Machine-learning estimates, not calculations

I4/mmm NbGa3(001) on P6/mmm ScB2(10-11)
functional: ML-r2SCAN+rVV10
W_sep: 2.68 J/m2

tetragonal RuO₂(101) on rhombohedral Bi(011̄2)
functional: ML-r2SCAN+rVV10
W_sep: 0.92 J/m2

I4/mmm TiAl3(001) on Cmcm ZrTe5(010)
functional: ML-r2SCAN+rVV10
W_sep: 1.22 J/m2

orthorhombic SrNbO₃(010) on cubic AgCl(100)
functional: ML-r2SCAN+rVV10
remark: this method failed a lab check: work of separation
W_sep: 1.2 J/m2

monoclinic Mg₃P₂O₈(011) on cubic ZrO₂(110)
functional: ML-r2SCAN+rVV10
W_sep: 1.07 J/m2

orthorhombic AuSn₄(110) on tetragonal CdZnTe₂(100) [zincblende (110)]
functional: ML-r2SCAN+rVV10
remark: this method failed a lab check: work of separation
W_sep: 0.62 J/m2

cubic Al(100) on tetragonal Y₂BiO₂(001)
functional: ML-r2SCAN+rVV10
W_sep: 2.4 J/m2

Fm-3m HoS(100) on Fd-3m LuRh2(100)
functional: ML-r2SCAN+rVV10
W_sep: 2.3 J/m2